Estimates, from a fitted model

Each compound, then its ML-estimated unit-cell parameter a [Å]
Hf3MgLi2S8 [Fd-3m, No. 227]: 11.0
LuSi4Ir4 [I41/acd]: 9.3
Cr2Ti2K2O [I4/mmm, No. 139]: 4.29
TiLiF6 [R-3, No. 148]: 5.13
Mg2Si2Rh5Ni [P4/mbm, No. 127]: 7.8
P2H8SnCl6 [Fm-3m, No. 225]: 10.2
ZnSIr2 [P4/mmm, No. 123]: 3.58
GdFe6Sn6 [P6/mmm]: 5.81
Zr5H4Pd [Pm-3m, No. 221]: 4.15
Sn0.92In0.08Bi2Te4 [R-3m]: 4.32
Rb8Tl10Si [P4/nnc]: 11.0
SnCu2 [P63/mmc, No. 194]: 4.73
CoK2ClO2 [Fm-3m, No. 225]: 5.04
GdAgMgAs2 [P-3m1]: 4.35
K2CoBr1.26Cl2.74 [P4/mmm, No. 123]: 5.01
Zr4Co2S [Fd-3m]: 11.2
K2MnS2O6 [R-3m]: 6.09
Gd16Ag3Ga10 [P-62m]: 9.2
Sr5MnIn3 [P63/mcm, No. 193]: 9.9
EuCo1.9Si2Rh0.1 [I4/mmm]: 3.92
Co2KP2 [I4/mmm, No. 139]: 3.70
CoGePRh [F-43m, No. 216]: 6.14
Cu0.085Ag0.015ZrTe2 [P-3m1, No. 164]: 4.09
Rh2Au5F21 [P41212, No. 92]: 6.6